Calculated results with some random noise added

BN (No. 216), O hopping between interstitial positions, zinc-blende, neutral charge state
functional: approximate DFT-HSE06
migration barrier (in all three dimensions): 2.6 eV